Surrogate-model predictions

o-HfO$_{2}$ in Pca2$_{1}$, defect pair of strontium at the hafnium position and iron in an interstitial position by estimated HSE → association energy (Sr$_\text{Hf}$[-2] + Fe$_\text{i}$[0] -> (Sr$_\text{Hf}$-Fe$_\text{i}$)[-2], positive = bound) 0.35 eV
Si, defect pair of a substitutional silver dopant and fluorine in an interstitial position by ML-predicted HSE → association energy (Ag$_\text{Si}$[0] + F$_\text{i}$[-1] -> (Ag$_\text{Si}$-F$_\text{i}$)[-1], positive = bound) 1.09 eV
β-Ga$_{2}$O$_{3}$ in C2/m, defect pair of sulfur at the oxygen position and scandium at the gallium position by surrogate HSE → association energy (S$_\text{O}$[+4] + Sc$_\text{Ga}$[0] -> (S$_\text{O}$-Sc$_\text{Ga}$)[+4], positive = bound) -0.03 eV
zircon-type HfSiO$_{4}$, defect pair of aluminum at the hafnium position and rhenium at the hafnium position by surrogate HSE → association energy (Al$_\text{Hf}$[-1] + Re$_\text{Hf}$[+1] -> (Al$_\text{Hf}$-Re$_\text{Hf}$)[0], positive = bound) 0.33 eV